Neural-network predictions for known or invented materials (not calculations):

C$_{6}$H$_{12}$Cl$_{2}$GeTe$_{2}$ (space group Cmc2$_{1}$) by ML-r²SCAN+rVV10 and r²SCAN -> electron polaron binding 52 meV
CaZn3Se4 (space group P-4m2) by ML-r²SCAN+rVV10 and r²SCAN -> electron polaron binding 18 meV
KAlSi4Te10 (space group I-4) by ML-r2SCAN meta-GGA -> electron polaron binding 24 meV
MnGaAsS (space group R3m) by ML-r2SCAN meta-GGA -> electron polaron binding 17 meV
MgWO4 (space group Pbcn) by ML-r2SCAN meta-GGA -> electron polaron binding 358 meV
germanium difluoride (space group R3m) by ML-r2SCAN meta-GGA -> electron polaron binding 187 meV
Ca$_{5}$Ta$_{4}$O$_{15}$ (space group P$\bar{3}$c1) by ML-r2SCAN meta-GGA -> electron polaron binding 312 meV
SnH (space group P$\bar{3}$m1) by ML-r²SCAN+rVV10 and r²SCAN -> electron polaron binding 4 meV
In2UO6 (space group P321) by ML-r2SCAN meta-GGA -> electron polaron binding 303 meV
CaCu$_{2}$SnS$_{4}$ (space group I$\bar{4}$2m) by ML-r2SCAN meta-GGA -> electron polaron binding 13 meV
K5Tb4Si4O16F (space group I-4) by ML-r2SCAN meta-GGA -> electron polaron binding 162 meV
Rb$_{2}$AcY$_{2}$TlSe$_{6}$ (space group R$\bar{3}$m) by ML-r²SCAN+rVV10 and r²SCAN -> electron polaron binding 58 meV
copper vanadium selenide (space group Fmm2) by ML-r2SCAN meta-GGA -> electron polaron binding 6 meV
SbV3O9 (space group P21/c) by ML-r2SCAN meta-GGA -> electron polaron binding 252 meV
SmBi$_{3}$O$_{6}$ (space group Ia$\bar{3}$) by ML-r2SCAN meta-GGA -> electron polaron binding 119 meV
Sr$_{4}$Ta$_{4}$Ga$_{6}$SeO$_{22}$ (space group P$\bar{1}$) by ML-r2SCAN meta-GGA -> electron polaron binding 199 meV